ML estimates for known or invented materials (not calculations):

[ML-DFT (r2SCAN)] a-Al–Si–O–N (24.5 at.% Al, 16.3 at.% Si, 39.1 at.% O and 20.1 at.% N) (remark: a learned potential made the glass): predicted Eg (with band tails) = 3.37 eV
[ML-DFT (r2SCAN)] a-Si31.8Ta1.3O66.9 (remark: a learned potential made the glass): predicted Eg (with band tails) = 4.99 eV
[ML-DFT (r2SCAN)] amorphous Si41Nb33Al26 oxynitride with 29% N (remark: a learned potential made the glass): predicted Eg (with band tails) = 2.24 eV
[ML-hybrid DFT (HSE06)] amorphous Sb18Ge19As7Te56 (remark: a learned potential made the glass): predicted electronic gap not counting tail states = 1.24 eV
[ML-hybrid DFT (HSE06)] a-Si21.5La11.6Sr3.3O63.6 (remark: a learned potential made the glass): predicted Eg (with band tails) = 5.74 eV
[ML-DFT (r2SCAN)] a-Si23.6La6.7Y4.9O64.7 (remark: a learned potential made the glass): predicted Eg (with band tails) = 4.58 eV
[ML-hybrid DFT (HSE06)] a-Te22.7La12.8O64.5 (remark: a learned potential made the glass): predicted Eg (with band tails) = 3.85 eV
[ML-DFT (r2SCAN)] a-Si19La14.7Ti2.1O64.2 (remark: a learned potential made the glass): predicted Eg (with band tails) = 3.84 eV
[ML-hybrid DFT (HSE06)] a-Al–Si–O–N (23.1 at.% Al, 17.4 at.% Si, 39.2 at.% O and 20.2 at.% N) (remark: a learned potential made the glass): predicted Eg (with band tails) = 4.32 eV
[ML-hybrid DFT (HSE06)] a-Y14.7La10.8Ta10.4O64.2 (remark: a learned potential made the glass): predicted Eg (with band tails) = 4.99 eV
[ML-hybrid DFT (HSE06)] amorphous Si77Sc23 oxide (remark: a learned potential made the glass): predicted Eg (with band tails) = 5.72 eV
[ML-DFT (r2SCAN)] a-Si27.6Al6.9O65.5 (remark: a learned potential made the glass): predicted Eg (with band tails) = 4.99 eV
[ML-hybrid DFT (HSE06)] a-GeSbSeS (atomic ratio Ge:Sb:Se:S = 46:15:7:32) (remark: a learned potential made the glass): predicted electronic gap not counting tail states = 1.60 eV
[ML-DFT (r2SCAN)] amorphous La54Mg27Si19 oxide (remark: a learned potential made the glass): predicted Eg (with band tails) = 4.07 eV
[ML-hybrid DFT (HSE06)] (Al₂O₃)₀.₃₂₅(SiO₂)₀.₃₄₄(MgO)₀.₃₃₁ glass (remark: a learned potential made the glass): predicted Eg (with band tails) = 5.24 eV
[ML-hybrid DFT (HSE06)] a-SnGeSb (atomic ratio Sn:Ge:Sb = 40:12:48) (remark: a learned potential made the glass): predicted electronic gap not counting tail states = 1.34 eV
[ML-hybrid DFT (HSE06)] a-Y19Si17.5O63.5 (remark: a learned potential made the glass): predicted Eg (with band tails) = 5.66 eV
[ML-hybrid DFT (HSE06)] a-GeSiTeSe (atomic ratio Ge:Si:Te:Se = 19:3:20:58) (remark: a learned potential made the glass): predicted electronic gap not counting tail states = 2.02 eV
[ML-hybrid DFT (HSE06)] a-SiSe (atomic ratio Si:Se = 45:55) (remark: a learned potential made the glass): predicted electronic gap not counting tail states = 2.60 eV
[ML-hybrid DFT (HSE06)] amorphous As39Ga18S43 (remark: a learned potential made the glass): predicted electronic gap not counting tail states = 2.11 eV
[ML-hybrid DFT (HSE06)] a-GeSiSbTeS (atomic ratio Ge:Si:Sb:Te:S = 36:17:5:36:6) (remark: a learned potential made the glass): predicted electronic gap not counting tail states = 1.44 eV
[ML-r2SCAN+D3] amorphous Se14Ge8S78 (remark: a learned potential made the glass): predicted electronic gap not counting tail states = 2.33 eV
[ML-hybrid DFT (HSE06)] a-ZnSiAsS (atomic ratio Zn:Si:As:S = 10:28:18:44) (remark: a learned potential made the glass): predicted electronic gap not counting tail states = 2.67 eV
[ML-hybrid DFT (HSE06)] a-SiTeS (atomic ratio Si:Te:S = 21:37:42) (remark: a learned potential made the glass): predicted electronic gap not counting tail states = 2.02 eV
[ML-DFT (r2SCAN)] a-Si15.1La12.7Ta6.5O65.6 (remark: a learned potential made the glass): predicted Eg (with band tails) = 4.25 eV
[ML-hybrid DFT (HSE06)] amorphous Si70Fe30 oxide (remark: a learned potential made the glass): predicted Eg (with band tails) = 4.90 eV
[ML-hybrid DFT (HSE06)] amorphous Ge35Sb12As5Se29Te19 (remark: a learned potential made the glass): predicted electronic gap not counting tail states = 1.49 eV
[ML-hybrid DFT (HSE06)] amorphous Al57La30Si10Ti3 oxide (remark: a learned potential made the glass): predicted Eg (with band tails) = 5.13 eV
[ML-hybrid DFT (HSE06)] amorphous Ta45Si33Al22 oxynitride with 20% N (remark: a learned potential made the glass): predicted Eg (with band tails) = 3.69 eV
[ML-hybrid DFT (HSE06)] amorphous In77Y12Al11 oxynitride with 36% N (remark: a learned potential made the glass): predicted Eg (with band tails) = 2.60 eV
[ML-DFT (r2SCAN)] a-Si–Ta–O–N (34.9 at.% Si, 2.2 at.% Ta, 37.7 at.% O and 25.1 at.% N) (remark: a learned potential made the glass): predicted Eg (with band tails) = 2.57 eV
[ML-hybrid DFT (HSE06)] amorphous Ge86Sr14 oxynitride with 22% N (remark: a learned potential made the glass): predicted Eg (with band tails) = 3.63 eV